{"formula": "Si2B7C2P7", "sg": "P3m1", "xc": "ML-r2SCAN+rVV10", "mh [mₑ]": 0.47}
{"formula": "amorphous Si–Ti–Sc–O–N (29.9 at.% Si, 2.8 at.% Ti, 2.1 at.% Sc, 58.7 at.% O and 6.5 at.% N)", "xc": "an ML model of a learned potential", "ρ [g/cm3]": 2.39}
{"formula": "ScPd2", "sg": "Pnma", "case": "(121) surface", "xc": "an ML model of the study of adsorption in HSE06+D4 (starting from r2SCAN's structures)", "OH adsorption energy (HSE06+D4) [eV]": -1.74}
{"formula": "Fr₂MnCl₆", "sg": "C2/m, no. 12", "xc": "ML-r2SCAN+U+rVV10", "CBM effective mass [mₑ]": 3.9}
{"formula": "Sr2CaS3", "sg": "Pnma", "case": "Ca migration by the interstitial mechanism, charge: 2, path: the easiest", "xc": "ML-HSE06 on a learned potential's paths", "migration energy barrier [eV]": 0.89}
{"formula": "amorphous Al₂₃.₉Hf₆.₈W₅O₆₄.₃", "xc": "ML-DFT (r2SCAN)", "remark": "a learned potential made the glass", "dielectric constant κ (static)": 10.8}
{"formula": "BaLaZnAs₂Pd₅", "sg": "Immm, no. 71", "xc": "ML-DFT (PBEsol)", "bulk modulus [GPa]": 100}
{"formula": "Ni₇Pt₄", "sg": "P1̄, no. 2", "xc": "ML-DFT (r2SCAN)", "plasma frequency ωp [eV]": 4.75}
{"formula": "amorphous Si₂₃.₇Ti₉.₇O₆₆.₇", "xc": "ML-r2SCAN+rVV10", "remark": "a learned potential made the glass", "formation energy [eV per atom]": -3.04}
{"formula": "Ta₆AsSe", "sg": "I4̄3m, no. 217", "xc": "ML-DFT (r2SCAN)", "E_f [eV per atom]": -0.24}
{"formula": "LiSc₂Cl₆", "sg": "R3, no. 146", "case": "temperature: 300", "xc": "ML-r2SCAN+rVV10", "lattice contribution to the thermal conductivity at room temperature (directional average, single isotope per element, r2SCAN + BTE) [W m-1 K-1]": 1.97}
{"formula": "zircon-type NbBO₄(110) with a tetragonal TiAl(001) overlayer", "xc": "ML-r2SCAN+rVV10 with HSE06 band edges", "remark": "this method failed a lab check", "n-type SBH [eV]": 0.50}
{"formula": "P21/m Zn3Mo2O9(101) on P42/mnm MgSb2O6(001), fit 2", "xc": "ML-r2SCAN+rVV10 with HSE06 band edges", "valence band step from MgSb₂O₆ to Zn₃Mo₂O₉ [eV]": 0.09}
{"formula": "MAX-phase Ti₂GaN(0001) with a monoclinic Nb₂O₅(111) overlayer", "xc": "ML-r2SCAN+rVV10", "remark": "this method failed a lab check", "work of separation W_sep [J/m^2]": 3.78}
{"formula": "Al₂MoO₆", "sg": "P1, no. 1", "case": "substitutional fluorine impurity at the oxygen site", "xc": "ML-r2SCAN with HSE06 band edges", "remark": "further charges may be stable", "transition level ε(+/0) measured from the VBM [eV]": 2.71}
{"formula": "La2RhP3Al4", "sg": "P-4m2", "xc": "ML-DFT (r2SCAN)", "plasma frequency ωp [eV]": 3.11}